At the ML model of a dielectric-dependent hybrid + spin-orbit coupling level, a β-Al0.25In0.5Ga1.25O3/β-Al1.25In0.5Ga0.25O3 heterostructure grown on β-Al0.75Ga1.25O3(−201) (remark: this method failed a lab check) shows a hole barrier from the first layer into the second of 0.3 eV.